- Fd-3m YPt<sub>2</sub>(100)/P4/nmm GeS(001): ML-r²SCAN+rVV10 with HSE06 band edges (remark: this method failed a lab check) barrier height Φ<sub>Bn</sub> 0.52 eV
- (0001)-oriented GeSbTe<sub>3</sub> surface (R3m): ML-RPBE RPBE ΔE<sub>ads</sub>(*H) 0.68 eV
- Ga<sub>3</sub>Hf<sub>12</sub>S<sub>8</sub>Te<sub>16</sub> (P-3m1): ML-r²SCAN+rVV10 enthalpy of formation -1.14 eV/atom
- F-43m AlP(110) on Fm-3m CaSe(100), lattice match 2: ML-r²SCAN+rVV10 (remark: this method failed a lab check) work of separation per unit area 0.39 J m⁻²